# Machine-learning estimates for real and hypothetical materials (not first-principles results)

| crystal | symmetry | system | functional | result |
|---|---|---|---|---|
| BeRuN2 | Pna2_1 | - | ML-DFT (r2SCAN) | average lattice thermal conductivity κL at room temperature without isotope scattering (Boltzmann transport equation, r2SCAN) 35 W m⁻¹ K⁻¹ |
| Sn(NO4)F | C2/m | at 300 K | ML-DFT (r2SCAN) | lattice contribution to thermal conductivity in the isotopically pure limit 1.87 W m⁻¹ K⁻¹ |